Machine-learning estimates, not calculations

Task: estimate the ML-r²SCAN result for migration of the W interstitial in Ga<sub>2</sub>O<sub>3</sub> (#12) (β-phase, +3 charge state).
Answer: migration barrier 1.39 eV

Q: What does ML-r²SCAN give for diffusion of C-site Ti via C vacancies in SiC (#186) (4H, -2 charge state)?
A: The migration barrier is 4.54 eV.

Task: estimate the ML-HSE result for Hf-site Y adjacent to vanadium at an interstitial site in o-HfO<sub>2</sub> (#29) (remark: shallow levels aren't counted).
Answer: (2-/3-) CTL above the VBM 5.57 eV